Calculated results with some random noise added

InGaZnO4 (IGZO) (P2/m), W_In-V_Ga pair, an ordered alloy by approximate HSE (remark: W_In–v_Ga can rearrange into a lower defect; W_In(+3) may not be converged; v_Ga(-1) can rearrange into a lower defect; v_Ga can rearrange into a lower defect) => binding energy Eb for W_In[3+] + V_Ga[-] -> (W_In-V_Ga)[2+] (positive means attraction) 1.52 eV
monoclinic hafnium oxide (P2_1/c), S_O-Sn_Hf pair by approximate HSE (remark: a level of S_O–Sn_Hf may be missing) => (2+/0) thermodynamic transition level above the valence band edge 2.13 eV
alpha-alumina, Hf_Al-V_Al pair by approximate HSE (remark: v_Al can rearrange into a lower defect) => binding energy Eb for Hf_Al[+] + V_Al[0] -> (Hf_Al-V_Al)[+] (positive means attraction) 1.18 eV
alpha-gallium nitride, Sn_Ga-F_i pair by approximate HSE (remark: F_i can rearrange into a lower defect) => binding energy Eb for Fermi level in the middle of the gap (positive means attraction) 1.05 eV
monoclinic ZrO2 (P21/c), Ga on Zr's site next to interstitial F by approximate HSE (remark: the host may rearrange around F_i(0); F_i can rearrange into a lower defect) => binding energy Eb for Ga_Zr[0] + F_i[0] -> (Ga_Zr-F_i)[0] (positive means attraction) 2.2 eV
α-quartz silica (P3_221), N_O-Sn_Si pair by approximate HSE (remark: the host may rearrange around N_O–Sn_Si(+3); N_O–Sn_Si(+3) may not be converged) => binding energy Eb for N_O[+] + Sn_Si[0] + 2 h⁺ -> (N_O-Sn_Si)[3+] (positive means attraction) 1.29 eV
4H-silicon carbide, C_i-N_i pair by approximate HSE (remark: N_i can rearrange into a lower defect) => binding energy Eb for neutral pair from neutral constituents (positive means attraction) 2.78 eV
β-gallium oxide (C2/m), N_O-Zn_Ga pair by approximate HSE => binding energy Eb for N_O[4+] + Zn_Ga[-] -> (N_O-Zn_Ga)[3+] (positive means attraction) 2.21 eV